amorphous 65.9MgO·24.2SiO2·4.9Ta2O5·4.9Al2O3 by an ML model of a learned potential => density 3.56 g/cm³